Machine-learning estimates, not calculations

## hexagonal nickel antimonide (10-11) on top of cubic VRh₃(100)
ML-r2SCAN+rVV10 results
work of separation: 3.7 J/m²

## hexagonal titanium(10-10) on top of cubic silver(100)
ML-r2SCAN+rVV10 results
work of separation: 3.04 J/m²